compound; space group; case; theory; remark; result
C18H14BrNO2; P-1, triclinic; -; ML-r²SCAN+rVV10; -; formation energy -0.09 eV per atom
monolayer PtTe2 on Cd(0001); -; -; ML-r²SCAN+rVV10; -; unrelaxed work of separation 0.57 J/m²
Ba4Ca2Hf7V3N5; P21/m, monoclinic; (101) surface; ML-r²SCAN; -; work function 2.67 eV
CaZn3O4; Cm, monoclinic; -; ML-G0W0 with spin-orbit coupling; -; estimated band gap 3.35 eV
Ag2VSe2(PSe4); P1; (112) surface, from the bulk band edges; ML-r²SCAN; -; ionization energy 5.71 eV
amorphous B45Si30Y25 oxynitride with 42% N; -; -; ML-r²SCAN; a learned potential made the glass; static dielectric constant 9.3
AgCuZnSiTe4; I-4, tetragonal; magnesium dopant on a copper site (MgCu); ML-r²SCAN+rVV10 with HSE06 band edges; further charges may be stable; transition level above valence band (+1/0) 0.96 eV
Bi4SCl4O3; P1, triclinic; -; ML-r²SCAN+rVV10; -; shear modulus 21.9 GPa
P-1 HfZrO4(101) [baddeleyite (-101)] on P63mc BeO(11-20); -; -; ML-r²SCAN+rVV10 with HSE06 band edges; -; valence offset (film less substrate) 0.63 eV
Sr2Pt6SnBi; P-6, hexagonal; -; ML-r²SCAN; -; plasma frequency 3.09 eV
Pnma MgB4(001) on R-3 ZnSnF6(01-12), fit 2; -; -; ML-r²SCAN+rVV10 with HSE06 band edges; -; valence offset (film less substrate) 5.90 eV
silicon triboride (100) [Imma] grown on BaMg2Sb2 (10-11) [P-3m1]; -; -; ML-r²SCAN+rVV10 with HSE06 band edges; -; valence offset (film less substrate) -0.59 eV
Cu4MnFe3O10; P21/c, monoclinic; -; ML-r²SCAN+U; -; formation energy -1.34 eV per atom
BaSi3P2RuO14; Fdd2, orthorhombic; -; ML-r²SCAN; -; shear modulus 47.5 GPa
Sr2Y2ScAs3; I4/mmm, tetragonal; (001) surface; ML-r²SCAN; -; work function 2.33 eV
Hg solute in Rh at 800 K; -; -; ML-r²SCAN; -; free energy of segregation to grain boundaries -0.69 eV
F-43m BeSe(110) on R-3m YOF(0001); -; -; ML-r²SCAN+rVV10 with HSE06 band edges; -; valence offset (film less substrate) 2.79 eV
YV31N31H; C2/m, monoclinic; -; ML-r²SCAN; -; estimated band gap 0.00 eV
PtSe2O6F2; C2; -; ML-r²SCAN+rVV10; -; electron effective mass 2.16 electron masses
a-Na38Sb12S38Te12; -; -; ML-r²SCAN; a learned potential made the glass; static dielectric constant 14.5
Ca2YZn9; R-3m; -; ML-r²SCAN; -; plasma frequency 4.66 eV
potassium (110) on top of BaO-terminated barium stannate (001) (cubic perovskite structure); -; -; ML-r²SCAN+rVV10 with HSE06 band edges; -; electron barrier -0.61 eV
W2MoS6; P-6m2; Mo vacancy, in the growth that favours it most; ML-r²SCAN+rVV10 with HSE06 band edges; further charges may be stable; formation energy with Fermi level in mid gap 3.96 eV
amorphous 57.1HfO2–33ZrO2–9.9Al2O3 (mol%); -; -; ML-r²SCAN+rVV10; a learned potential made the glass; formation energy -3.63 eV/atom